Properties predicted by machine learning for known or invented materials:

tetragonal Rb2SnBr2Cl4 in I4/mmm, no. 139 by ML-r2SCAN+rVV10 shifted to the HSE06 gap => long-wavelength refractive index 1.78